Machine-learning estimates, not calculations

* Pb(111) in contact with PbWO4(101): estimated r2SCAN+rVV10 (remark: this method failed a lab check: a work of adhesion's change between two substrates) interfacial cleavage energy 0.4 J/m²